According to ML-RPBE, a (1 0 0) slab of Nd$_3$Co$_5$Sn$_5$ [C2/m] has an adsorption energy of N by RPBE of -0.54 eV.
At the ML-RPBE level, a (10$\bar{1}$0) slab of LiNdGe [P$\bar{6}$2m] shows an adsorption energy of H by RPBE of -0.48 eV.
At the ML model of the study of adsorption in HSE06 (starting from r²SCAN's structures) level, a (3 1 1) slab of half-Heusler YbPtBi shows an adsorption energy of H by HSE06 of -0.42 eV.
At the ML model of the study of adsorption in HSE06 (starting from r²SCAN's structures) level, a (11$\bar{2}$0) slab of ordered HgSe$_{0.75}$S$_{0.25}$ [R3m] shows an adsorption energy of C by HSE06 of 4.65 eV.
At the ML-RPBE level, a (1 2 0) slab of FeGeS$_2$ [Pbcm] shows an adsorption energy of H by RPBE of 0.27 eV.
According to ML-r2SCAN, a (1 1 0) slab of Ge$_2$Sn$_5$ [I4/m] has an adsorption energy of N by r2SCAN of 0.82 eV.
At the ML-r2SCAN level, a (1 0 1) slab of Zr$_4$Ga$_{16}$PtW$_7$ [I4/mmm] shows an adsorption energy of H by r2SCAN of -0.83 eV.
According to ML-RPBE, the (21-30) surface of Sr3Ca2P3 [P63/mcm] has an adsorption energy of H by RPBE of -0.71 eV.
At the ML-r2SCAN level, the (101) surface of Mg8Sn4Pd9Se27 [I222] shows an adsorption energy of H by r2SCAN of -0.34 eV.
At the ML-RPBE level, a (2 2 1) slab of Pa$_3$Ta$_3$Ga$_6$Ge$_7$ [P4/mmm] shows an adsorption energy of S by RPBE of -1.97 eV.
At the ML-r2SCAN level, a (0 1 2) slab of SrTa$_4$O$_8$ [Pmm2] shows an adsorption energy of H by r2SCAN of -1.01 eV.
According to ML-RPBE, the (331) surface of Pd8Be7Bi3 [Cmmm] has an adsorption energy of H by RPBE of -0.11 eV.